Q: What does ML-r2SCAN+rVV10 give for the Al3Sc (111)/ZrN (110) interface (remark: this method failed a lab check)?
A: The work of separation is 2.80 J/m².